ML-DFT (r2SCAN) gives the (121) surface of PtS (P42/m) an adsorption energy E<sub>ads</sub> of O at the r2SCAN level of 1.43 eV.

ML-RPBE gives a (101)-oriented Pd<sub>2</sub>CdAs surface (Pmn2<sub>1</sub>) an OH adsorption energy (RPBE) of 0.35 eV.

an ML model of the study of adsorption in HSE06 (starting from r2SCAN+rVV10's structures) predicts that a (111)-oriented Mg<sub>3</sub>Ga<sub>4</sub> surface (Cmmm) has an E<sub>ads</sub> of CO (HSE06) of -0.37 eV.

ML-DFT (r2SCAN) gives the (010) surface of Sn3Mo2Si3 (Amm2) an adsorption energy E<sub>ads</sub> of H at the r2SCAN level of -0.29 eV.

an ML model of the study of adsorption in HSE06+D4 (starting from r2SCAN's structures) predicts that a (0001)-oriented Ti<sub>2</sub>Al<sub>2</sub>N surface (P-3m1) has a H adsorption energy (HSE06+D4) of -0.15 eV.

ML-DFT (r2SCAN) predicts that a (105)-oriented Re<sub>3</sub>Pd<sub>2</sub> surface (I4/mmm) has an adsorption energy E<sub>ads</sub> of N at the r2SCAN level of -1.64 eV.

ML-DFT (r2SCAN) gives the (100) surface of SrCaNi (Cmcm) an adsorption energy E<sub>ads</sub> of S at the r2SCAN level of -3.23 eV.

ML-DFT (r2SCAN) gives a (100)-oriented LaCo<sub>4</sub>B<sub>4</sub> surface (P4<sub>2</sub>/n) an adsorption energy E<sub>ads</sub> of O at the r2SCAN level of -1.86 eV.

ML-RPBE predicts that a (112)-oriented Hf<sub>9</sub>Ti<sub>2</sub>MoC<sub>12</sub> surface (P-4m2) has an OH adsorption energy (RPBE) of -0.69 eV.

ML-DFT (r2SCAN) gives a (111)-oriented Sn<sub>3</sub>Ge<sub>5</sub>Pd<sub>2</sub>Pt<sub>5</sub> surface (Pm) an adsorption energy E<sub>ads</sub> of F at the r2SCAN level of -0.92 eV.

ML-DFT (r2SCAN) predicts that a (10-10)-oriented Ho<sub>3</sub>Rh<sub>2</sub>In<sub>3</sub> surface (P-62m) has an energy of adsorption of OOH (r²SCAN meta-GGA) of 1.64 eV.

ML-RPBE predicts that the (100) surface of La6Bi2C5 (P-43m) has a RPBE adsorption energy of H of -0.48 eV.

ML-DFT (r2SCAN) gives a (100)-oriented Hf<sub>2</sub>Au<sub>3</sub> surface (I4/mmm) an energy of adsorption of OH (r²SCAN meta-GGA) of -2.31 eV.

ML-RPBE predicts that the (0001) surface of Mg2Mo3TiC2 (P3m1) has a CH<sub>3</sub> adsorption energy (RPBE) of 0.17 eV.

ML-BEEF-vdW, on RPBE's structures gives the (111) surface of CoCu4IrPt18 (P4/mmm) an O adsorption energy (BEEF-vdW) of 0.56 eV.

an ML model of the study of adsorption in HSE06+D4 (starting from r2SCAN's structures) gives a (111)-oriented Zn<sub>6</sub>Ni<sub>16</sub>As<sub>7</sub> surface (Fm-3m) an OH adsorption energy (HSE06+D4) of -0.34 eV.

ML-RPBE gives a (010)-oriented Mg<sub>8</sub>ZnCuRh<sub>6</sub> surface (C222) a RPBE adsorption energy of H of -0.60 eV.

an ML model of the study of adsorption in HSE06+D4 (starting from r2SCAN's structures) gives a (100)-oriented CaLuIr<sub>4</sub> surface (F-43m) a H adsorption energy (HSE06+D4) of -1.12 eV.

ML-RPBE gives the (10-14) surface of Hf2ZnC (R-3m) a RPBE adsorption energy of H of -0.85 eV.

ML-RPBE predicts that a (01-12)-oriented TmNiGeH surface (P-3m1) has a RPBE adsorption energy of C of 2.71 eV.

ML-RPBE predicts that the (103) surface of Zr5NbRu6 (Immm) has a RPBE adsorption energy of S of -2.83 eV.

ML-RPBE predicts that a (001)-oriented Cu<sub>2</sub>Pa<sub>4</sub>O<sub>11</sub> surface (C2/c) has a RPBE adsorption energy of H of 0.28 eV.

an ML model of the study of adsorption in HSE06 (starting from r2SCAN's structures) gives the (031) surface of NaNb3O8 (Ibam) a HSE06 adsorption energy of Cl of 0.76 eV.

ML-BEEF-vdW, on RPBE's structures gives the (100) surface of Cu7Te4 (P-43m) a H adsorption energy (BEEF-vdW) of 0.28 eV.

an ML model of the study of adsorption in HSE06+D4 (starting from r2SCAN's structures) predicts that a (010)-oriented Ba<sub>2</sub>CdP<sub>2</sub> surface (Ibam) has a S adsorption energy (HSE06+D4) of -1.12 eV.

an ML model of the study of adsorption in HSE06+D4 (starting from r2SCAN's structures) predicts that a (001)-oriented Y<sub>2</sub>Th<sub>9</sub>Zr<sub>3</sub>Ag<sub>24</sub>Te<sub>36</sub>Se<sub>3</sub> surface (P2) has a F adsorption energy (HSE06+D4) of -0.45 eV.

an ML model of the study of adsorption in HSE06+D4 (starting from r2SCAN's structures) predicts that the (001) surface of Rb2AgCaF6 (P4/mmm) has a H adsorption energy (HSE06+D4) of -1.08 eV.

ML-RPBE gives a (11-20)-oriented PtBi surface (P6<sub>3</sub>/mmc) a COOH adsorption energy (RPBE) of -0.19 eV.

ML-RPBE predicts that a (101)-oriented ScPd<sub>2</sub>Sn<sub>4</sub> surface (Pnma) has a RPBE adsorption energy of H of 0.02 eV.

ML-BEEF-vdW, on RPBE's structures predicts that a (11-20)-oriented FeIr<sub>5</sub> surface (P-6m2) has a H adsorption energy (BEEF-vdW) of -0.50 eV.

ML-DFT (r2SCAN) predicts that the (10-11) surface of Mg12TiZnGa5 (P-62m) has an adsorption energy E<sub>ads</sub> of H at the r2SCAN level of -0.54 eV.

ML-RPBE predicts that a (103)-oriented Tm<sub>2</sub>RhAl<sub>8</sub> surface (P4/mmm) has a RPBE adsorption energy of H of -0.42 eV.